Surrogate-model predictions for materials that may not exist (not calculations)

Task: estimate the ML-r²SCAN with HSE06 band edges result for a S vacancy in ScSnS₃ (scandium tin sulfide) (space group #12) (in the growth that favours it most) (remark: further charges may be stable).
Answer: formation energy with the Fermi level at midgap 1.21 eV

Q: What does an ML model of the study of a defect (r²SCAN, against HSE06's band edges, with one trapped carrier's self-interaction removed) give for Ag on Mg's site in Mg3SnSe4 (space group I-42m) (remark: further charges may be stable)?
A: The E_form (mid-gap Fermi level, growth conditions favoring the defect) is -0.07 eV.

Q: What does an ML model of the study of a defect (r²SCAN+rVV10, against HSE06's band edges) give for a Co interstitial in In₇AlSb₈ (indium aluminum antimonide) (space group #216) (remark: further charges may be stable)?
A: The E_form (mid-gap Fermi level, growth conditions favoring the defect) is 2.18 eV.

Q: What does ML-r²SCAN with HSE06 band edges give for Tl vacancy in TlAuThTe3 (space group Cmcm) (in the growth that favours it most) (remark: further charges may be stable)?
A: The formation energy with the Fermi level at midgap is -0.12 eV.

Task: estimate the ML-r²SCAN+rVV10 with HSE06 band edges result for a Hg-on-S antisite in ZnHg₃S₄ (zinc mercury sulfide) (space group #215) (in the growth that favours it most) (remark: further charges may be stable).
Answer: formation energy with the Fermi level at midgap 0.53 eV

Q: What does an ML model of the study of a defect (r²SCAN+rVV10, against HSE06's band edges) give for As on S's site in Na6ZnS4 (space group P63mc) (remark: further charges may be stable)?
A: The E_form (mid-gap Fermi level, growth conditions favoring the defect) is 1.23 eV.

Q: What does ML-r²SCAN with HSE06 band edges give for Al substituting for Mg in MgSn₂O₅ (magnesium tin oxide) (space group #63) (in the growth that favours it most) (remark: further charges may be stable)?
A: The formation energy with the Fermi level at midgap is -0.71 eV.

Q: What does ML-r²SCAN with HSE06 band edges give for a H interstitial in Tl₂Ni₂O₇ (thallium nickel oxide) (space group #5) (in the growth that favours it most) (remark: further charges may be stable)?
A: The formation energy with the Fermi level at midgap is -0.10 eV.

Q: What does ML-r²SCAN+rVV10 with HSE06 band edges give for Pm substituting for In in In₃AlAs₄ (indium aluminum arsenide) (space group #215) (in the growth that favours it most) (remark: further charges may be stable)?
A: The formation energy with the Fermi level at midgap is 2.01 eV.

Task: estimate the ML-r²SCAN+rVV10 with HSE06 band edges result for Cr substituting for Ga in GaAl₂Sb₃ (gallium aluminum antimonide) (space group #9) (in the growth that favours it most) (remark: further charges may be stable).
Answer: formation energy with the Fermi level at midgap 1.39 eV

Q: What does ML-r²SCAN with HSE06 band edges give for the Rb self-interstitial in RbV₂O₄(IO₃)₃ (space group #46) (in the growth that favours it most) (remark: further charges may be stable)?
A: The formation energy with the Fermi level at midgap is 1.58 eV.

Q: What does ML-r²SCAN+rVV10 with HSE06 band edges give for the Be self-interstitial in KBeSb (potassium beryllium antimonide) (space group #129) (in the growth that favours it most) (remark: further charges may be stable)?
A: The formation energy with the Fermi level at midgap is 2.87 eV.

Q: What does ML-r²SCAN with HSE06 band edges give for Rh on Zn's site in NaZnP (space group P4/nmm) (in the growth that favours it most) (remark: further charges may be stable)?
A: The formation energy with the Fermi level at midgap is 1.13 eV.

Q: What does ML-r²SCAN with HSE06 band edges give for Ho substituting for Mg in RbMgF₃ (rubidium magnesium fluoride) (space group #194) (in the growth that favours it most) (remark: further charges may be stable)?
A: The formation energy with the Fermi level at midgap is -1.30 eV.

Task: estimate the ML-r²SCAN+rVV10 with HSE06 band edges result for an As vacancy in Sr₅As₂Te₂ (space group #63) (in the growth that favours it most) (remark: further charges may be stable).
Answer: formation energy with the Fermi level at midgap 0.36 eV

Q: What does ML-r²SCAN with HSE06 band edges give for Si substituting for O in ScNbO₄ (scandium niobium oxide) (space group #13) (in the growth that favours it most) (remark: further charges may be stable)?
A: The formation energy with the Fermi level at midgap is 2.09 eV.

Task: estimate the ML-r²SCAN with HSE06 band edges result for Au substituting for Cu in cuprite (Cu₂O) (in the growth that favours it most) (remark: further charges may be stable).
Answer: formation energy with the Fermi level at midgap 0.73 eV

Q: What does ML-r²SCAN with HSE06 band edges give for the Zn self-interstitial in CdZn₄Te₅ (cadmium zinc telluride) (space group #176) (in the growth that favours it most) (remark: further charges may be stable)?
A: The formation energy with the Fermi level at midgap is 1.98 eV.

Q: What does ML-r²SCAN+rVV10 with HSE06 band edges give for Sr substituting for Ba in Ba₅SnTe₆ (barium tin telluride) (space group #12) (in the growth that favours it most) (remark: further charges may be stable)?
A: The formation energy with the Fermi level at midgap is 0.00 eV.

Q: What does ML-r²SCAN with HSE06 band edges give for Ba on Ti's site in Sr2NiTiO5 (space group P21) (in the growth that favours it most) (remark: further charges may be stable)?
A: The formation energy with the Fermi level at midgap is 3.34 eV.

Q: What does an ML model of the study of a defect (r²SCAN, against HSE06's band edges) give for a H interstitial in In₃AlO₆ (indium aluminum oxide) (space group #148) (remark: further charges may be stable)?
A: The E_form (mid-gap Fermi level, growth conditions favoring the defect) is 0.06 eV.

Q: What does ML-r²SCAN with HSE06 band edges give for Ta substituting for O in ScInO₃ (scandium indium oxide) (space group #148) (in the growth that favours it most) (remark: further charges may be stable)?
A: The formation energy with the Fermi level at midgap is 4.28 eV.

Q: What does an ML model of the study of a defect (r²SCAN, against HSE06's band edges) give for a H interstitial in Lu₂W₃S₁₂ (lutetium tungsten sulfide) (space group #167) (remark: further charges may be stable)?
A: The E_form (mid-gap Fermi level, growth conditions favoring the defect) is 1.18 eV.

Q: What does an ML model of the study of a defect (r²SCAN, against HSE06's band edges, with one trapped carrier's self-interaction removed) give for Na substituting for Ca in Ca₃P₂ (calcium phosphide) (space group #206) (remark: further charges may be stable)?
A: The E_form (mid-gap Fermi level, growth conditions favoring the defect) is 1.04 eV.